Estimates, from a fitted model

Columns: ML-estimated volume per atom [Å³]; ML-estimated bulk modulus K [GPa]
Ba$_{6}$Co$_{25}$Se$_{27}$: 19.67, 56
CsSmSiSe$_{5}$S: 29.4, 22.3
ZrPH9C2N2O5: 9.31, 23.8
Ba$_{5}$Er$_{2}$ZrFe$_{2}$O$_{13}$: 15.18, 125
V$_{2}$SeO$_{3}$F$_{2}$: 13.42, 41.7
CaSiGeTe$_{5}$: 30.9, 26.7
C6H5GdO8: 10.38, 28.7
Hf$_{3}$GaC$_{2}$: 14.94, 178